Rough figures, taken from calculations and perturbed at random.

Our approximate HSE06 (Ansatz, on a learned potential's structure, mesh ang: 24) estimate of the segregation energy per defect for a Σ9(114) grain boundary in W (structure 2) with Cl at both interstitial site 2 and the spacious substitutional site is about -2.89 eV.
The approximate r2SCAN+rVV10 with HSE06 band edges data give the valence offset (film less substrate) for R-3m NaLuS2(10-14) on R-3m CaCN2(01-12) as 0.43 eV.
Within the approximate dielectric-dependent hybrid with spin–orbit coupling approximation, the electron barrier from the first layer into the second for the interface of β-(AlxGa1−x)2O3 (x = 0.625) with β-AlGaO3 (substrate: β-AlGaO3(−201)) takes the value about -0.41 eV.
We consider GaSe on PbFI, for which the approximate r2SCAN+rVV10 with HSE06 band edges electron barrier from the lower sheet into the upper is about 0.9 eV.
Next is Pt2Si (100) [I4/mmm]/RbCaF3 (100) [Pm-3m] (remark: this method failed a lab check: a barrier's change between two metals on one substrate), where approximate r2SCAN+rVV10 with HSE06 band edges puts the electron barrier at about 4.29 eV.
